Estimated by a model fitted to DFT

According to ML-estimated HSE06, Si in place of one O atom next to a Fe atom at an interstitial site in polar orthorhombic HfO2 in Pca21 has a binding energy (positive if they attract) (Si_O(0) + Fe_i(+1) → Si_O–Fe_i(+1)) of 1.34 eV.

At the ML-r2SCAN level, the Hf_Si-V_Si pair with charge 0 in SiC (3C) shows an energy barrier for diffusion (excluding formation) of 5.01 eV.

At the estimated HSE06 level, Li on Al's site next to interstitial O in alpha-Al2O3 (remark: shallow levels aren't counted) shows a transition level above valence band (+2/+1) of 0.44 eV.